Estimates for ideal, clean interfaces

Task: estimate the surrogate r2SCAN+rVV10 result for P63/mmc Hf(10-11) on P-6m2 WN(0001).
Answer: work of separation 5.73 J/m²

Q: What does surrogate r2SCAN+rVV10 give for P4/mmm CuAu(110) with a Pm-3m HfRu(111) overlayer?
A: The work of separation is 3.61 J/m².

Task: estimate the surrogate r2SCAN+rVV10 result for Pna2_1 CdP2(100) with a C2/m Ca3V2O8(11-2) overlayer.
Answer: work of separation 0.65 J/m²

Task: estimate the surrogate r2SCAN+rVV10 result for I4/mcm Ta5Ge3(110) on Pm-3m TbZn(100).
Answer: work of separation 3.55 J/m²

Q: What does surrogate r2SCAN+rVV10 give for I4/mmm NbGa3(112) on P21/m ZrSe3(001) (remark: this method failed a lab check: work of separation)?
A: The work of separation is 0.84 J/m².

Task: estimate the surrogate r2SCAN+rVV10 result for Pnma LaYO3(110) with a Pm-3m LaB6(111) overlayer (remark: this method failed a lab check: work of separation).
Answer: work of separation 1.53 J/m²

Task: estimate the surrogate r2SCAN+rVV10 result for P4/mmm MnPt(110) with a Pbcn Mo2C(101) overlayer.
Answer: work of separation 3.65 J/m²

Q: What does surrogate r2SCAN+rVV10 give for P4/mbm Mo3B2(201) with an Im-3m V(110) overlayer?
A: The work of separation is 5.89 J/m².

Task: estimate the surrogate r2SCAN+rVV10 result for R3m GeTe(11-20) with a F-43m BeSe(110) overlayer.
Answer: work of separation 0.26 J/m²

Q: What does surrogate r2SCAN+rVV10 give for R-3m RbYS2(10-11) with an I4/mmm La2BiO2(101) overlayer (remark: this method failed a lab check: work of separation)?
A: The work of separation is 0.85 J/m².

Q: What does surrogate r2SCAN+rVV10 give for P63/m Nb3Te4(10-10) on Fm-3m SrTe(100) (remark: this method failed a lab check: work of separation)?
A: The work of separation is 0.66 J/m².

Task: estimate the surrogate r2SCAN+rVV10 result for R32 Ni3S2(21-31) with an I4/mmm Pt2Si(100) overlayer.
Answer: work of separation 1.51 J/m²

Q: What does surrogate r2SCAN+rVV10 give for R-3m BaGeF6(10-10) with an I-42d SiO2(110) overlayer?
A: The work of separation is 1.3 J/m².

Q: What does surrogate r2SCAN+rVV10 give for Pnma Pt3Ge2(100) with a Pm-3m HoTl(110) overlayer?
A: The work of separation is 3.31 J/m².

Q: What does surrogate r2SCAN+rVV10 give for P6_3/mmc BN(0001) with a Pm-3m ScRh3(110) overlayer (remark: this method failed a lab check: work of separation)?
A: The work of separation is 0.91 J/m².

Task: estimate the surrogate r2SCAN+rVV10 result for P63/mmc Ti2AlN(10-10) on Fm-3m KBr(100) (remark: this method failed a lab check: work of separation).
Answer: work of separation 0.3 J/m²

Q: What does surrogate r2SCAN+rVV10 give for I4/mmm Ba2PbO4(112) with a R-3m Ge4As2Te7(0001) overlayer?
A: The work of separation is 0.51 J/m².

Task: estimate the surrogate r2SCAN+rVV10 result for Ia-3 AgSbF6(110) with a P6_3mc GaN(10-10) overlayer.
Answer: work of separation 0.82 J/m²

Task: estimate the surrogate r2SCAN+rVV10 result for I4/mcm Ta2B(101) with a P6_3/mcm Hf5Ge3(10-10) overlayer.
Answer: work of separation 5.19 J/m²

Task: estimate the surrogate r2SCAN+rVV10 result for P6_3/mmc Li3P(10-10) with a P6_3mc Ru7B3(0001) overlayer (remark: this method failed a lab check: work of separation).
Answer: work of separation 2.64 J/m²

Q: What does surrogate r2SCAN+rVV10 give for I4/mcm TlInTe2(110) with a P4_2/mnm IrO2(101) overlayer (remark: this method failed a lab check: work of separation)?
A: The work of separation is 1.26 J/m².

Q: What does surrogate r2SCAN+rVV10 give for Ni(001)/SrF2(110) (fluorite type) (remark: this method failed a lab check: a work of adhesion's change between two substrates)?
A: The work of separation is 0.62 J/m².

Q: What does surrogate r2SCAN+rVV10 give for P4/nmm AgLaOS(001) on I41/a BaWO4(001)?
A: The work of separation is 0.67 J/m².

Q: What does surrogate r2SCAN+rVV10 give for C2/c Y2SiO5(20-1) with a Pnnm RuSb2(110) overlayer?
A: The work of separation is 0.66 J/m².